compound & symmetry & system & method & remark & result \\
\hline
Y-Ni-Pd compound YNi$_2$Pd$_3$ & #191 & - & ML-r2SCAN & - & mean field temperature 172 K \\
Sc3SrCu2 & C2/m & - & ML-r2SCAN+rVV10 & - & Young's modulus 56 GPa \\
Bi-Pt-Au compound Bi$_2$PtAu & #11 & - & ML-r2SCAN & - & permittivity at 633 nm (ε2) 23.2 \\
SrMoPS3O3 & Pna21 & - & ML-r2SCAN+U & - & distance to the next valence band of its spin 0.001 eV \\
tetragonal ZnGa$_2$Se$_4$(001) on a cubic CeO$_2$(110) substrate & - & - & ML-r2SCAN+rVV10 & - & shortest distance across 1.90 Å \\
rubidium copper fluoride RbCuF$_4$ & #14 & at 300 K & ML-r2SCAN & - & median speed (heat carriers) 1.69 km/s \\
sodium calcium manganese oxide NaCaMnO$_4$ & #62 & - & ML-r2SCAN+U & - & distance to the next valence band of its spin 0.003 eV \\
Pm-3m TmMg(100) on Fm-3m SrSe(100), fit 2 & - & - & ML-r2SCAN+rVV10 with HSE06 band edges & this method failed a lab check; 4f levels left out & hole barrier 2.81 eV \\
barium strontium indium oxide Ba$_2$SrIn$_2$O$_6$ & #139 & - & ML-r2SCAN shifted to the HSE06 gap & - & refractive index at 589 nm (across c) 2.05 \\
cesium copper manganese bromide Cs$_2$CuMnBr$_6$ & #87 & - & ML-r2SCAN+U+rVV10 & - & magnetisation 0.154 T \\
Sr-Ni-In compound Sr$_2$Ni$_3$In$_4$ & #64 & - & ML-r2SCAN & - & lowest plasmon 11.8 eV \\
Ra-Zn-Au compound Ra$_2$Zn$_2$Au & #71 & - & ML-r2SCAN & - & rms Fermi velocity 4.71 ×10⁵ m/s \\